A fitted model's guesses (not calculations).

With ML-r2SCAN+D3, we obtain for a-Se₀.₆₄Ge₀.₂As₀.₁₆ (remark: a learned potential made the glass) a formation energy E_f of -0.1 eV atom⁻¹.
With ML-r2SCAN+D3, we obtain for a-Sb₀.₅₃Sn₀.₄₇ (remark: a learned potential made the glass) a formation energy E_f of -0.1 eV atom⁻¹.
Calculations on a-Si₀.₅₇La₀.₂₅Mg₀.₁₈O₁.₆₉ with ML-r²SCAN (remark: a learned potential made the glass) yield a formation energy E_f of -3.2 eV atom⁻¹.
Calculations on a-Si₀.₃₉Y₀.₃₁La₀.₃O₁.₆₉ with ML-r²SCAN (remark: a learned potential made the glass) yield a formation energy E_f of -3.5 eV atom⁻¹.
Calculations on a-Si₀.₅₃Al₀.₄₃Y₀.₀₄O₁.₇₇ with ML-r²SCAN (remark: a learned potential made the glass) yield a formation energy E_f of -3.0 eV atom⁻¹.
Calculations on a-As₀.₅₂Ge₀.₃₉Ga₀.₀₉ with ML-r2SCAN+D3 (remark: a learned potential made the glass) yield a formation energy E_f of -0.2 eV atom⁻¹.
Calculations on a-S₀.₆₃Ga₀.₁₉Ge₀.₁₈ with ML-r2SCAN+D3 (remark: a learned potential made the glass) yield a formation energy E_f of -0.5 eV atom⁻¹.
With ML-r2SCAN+D3, we obtain for a-As₀.₆₄Ge₀.₁₄Te₀.₁₄Sb₀.₀₈ (remark: a learned potential made the glass) a formation energy E_f of 0.1 eV atom⁻¹.
Calculations on amorphous tantalum silicon scandium oxynitride (Ta₀.₄₈Si₀.₂₉Sc₀.₂₃O₁.₀₆₂N₀.₇₀₈) with ML-r²SCAN (remark: a learned potential made the glass) yield a formation energy E_f of -2.3 eV atom⁻¹.
With ML-r²SCAN, we obtain for amorphous La50Si41Mg9 oxide (remark: a learned potential made the glass) a formation energy E_f of -3.4 eV atom⁻¹.
With ML-r²SCAN, we obtain for a-Ti₀.₄₃Si₀.₄₁La₀.₁₆O₁.₉₂ (remark: a learned potential made the glass) a formation energy E_f of -3.1 eV atom⁻¹.
With ML-r²SCAN, we obtain for Si-La-Ta-O glass (cation ratio Si:La:Ta = 78:13:9) (remark: a learned potential made the glass) a formation energy E_f of -3.0 eV atom⁻¹.
Calculations on a-Te₀.₆₂As₀.₃₁S₀.₀₇ with ML-r2SCAN+D3 (remark: a learned potential made the glass) yield a formation energy E_f of 0.1 eV atom⁻¹.
Calculations on a-Ge₀.₈₂Sr₀.₁₈O₁.₈₂ with ML-r²SCAN (remark: a learned potential made the glass) yield a formation energy E_f of -2.3 eV atom⁻¹.
Calculations on amorphous silicon tantalum lanthanum oxynitride (Si₀.₇₅Ta₀.₁₄La₀.₁₁O₁.₀₂₉N₀.₆₅₈) with ML-r²SCAN (remark: a learned potential made the glass) yield a formation energy E_f of -2.2 eV atom⁻¹.
Calculations on amorphous silicon tantalum titanium oxynitride (Si₀.₆₂Ta₀.₂Ti₀.₁₈O₁.₀₅N₀.₇) with ML-r²SCAN (remark: a learned potential made the glass) yield a formation energy E_f of -2.1 eV atom⁻¹.
Calculations on a-Ge₀.₅₃S₀.₃₆Si₀.₁₁ with ML-r2SCAN+D3 (remark: a learned potential made the glass) yield a formation energy E_f of -0.1 eV atom⁻¹.
Calculations on amorphous Si50Sc35Mg15 oxide with ML-r²SCAN (remark: a learned potential made the glass) yield a formation energy E_f of -3.2 eV atom⁻¹.
Calculations on amorphous Si44Ta33Y23 oxynitride with 30% N with ML-r²SCAN (remark: a learned potential made the glass) yield a formation energy E_f of -2.5 eV atom⁻¹.
With ML-r2SCAN+D3, we obtain for a-As₀.₃₇Ge₀.₂₇Te₀.₁₈Se₀.₁₂Si₀.₀₆ (remark: a learned potential made the glass) a formation energy E_f of 0.0 eV atom⁻¹.
Calculations on amorphous Y52Ta41Al7 oxynitride with 15% N with ML-r²SCAN (remark: a learned potential made the glass) yield a formation energy E_f of -3.0 eV atom⁻¹.
Calculations on amorphous As10Si10Ge3Te77 with ML-r2SCAN+D3 (remark: a learned potential made the glass) yield a formation energy E_f of 0.1 eV atom⁻¹.
Calculations on amorphous Ge20Te10As12S46Se12 with ML-r2SCAN+D3 (remark: a learned potential made the glass) yield a formation energy E_f of -0.1 eV atom⁻¹.
With ML-r²SCAN, we obtain for amorphous lanthanum silicon oxynitride (La₀.₇₄Si₀.₂₆O₁.₁₀₆N₀.₃₄₉) (remark: a learned potential made the glass) a formation energy E_f of -2.9 eV atom⁻¹.
With ML-r2SCAN+D3, we obtain for a-Se₀.₅₆S₀.₂₄Si₀.₂ (remark: a learned potential made the glass) a formation energy E_f of -0.3 eV atom⁻¹.
Calculations on a-Se₀.₅₁Ge₀.₃₂Sb₀.₁₇ with ML-r2SCAN+D3 (remark: a learned potential made the glass) yield a formation energy E_f of -0.1 eV atom⁻¹.
With ML-r2SCAN+D3, we obtain for amorphous Ge49Si16Se35 (remark: a learned potential made the glass) a formation energy E_f of -0.1 eV atom⁻¹.
With ML-r²SCAN, we obtain for a-Ge₀.₈₄Sr₀.₁₆O₁.₈₄ (remark: a learned potential made the glass) a formation energy E_f of -2.3 eV atom⁻¹.
Calculations on a-Si₀.₆₅Ti₀.₂₇Sr₀.₀₈O₁.₉₂ with ML-r²SCAN (remark: a learned potential made the glass) yield a formation energy E_f of -3.0 eV atom⁻¹.
With ML-r²SCAN, we obtain for a-Si₀.₅₂Ta₀.₃₂Mg₀.₁₆O₂ (remark: a learned potential made the glass) a formation energy E_f of -2.9 eV atom⁻¹.
With ML-r²SCAN, we obtain for amorphous germanium strontium oxynitride (Ge₀.₈₈Sr₀.₁₂O₁.₆₁₁N₀.₁₇₉) (remark: a learned potential made the glass) a formation energy E_f of -2.0 eV atom⁻¹.
With ML-r²SCAN, we obtain for amorphous Ta57Ge31Y12 oxynitride with 21% N (remark: a learned potential made the glass) a formation energy E_f of -2.4 eV atom⁻¹.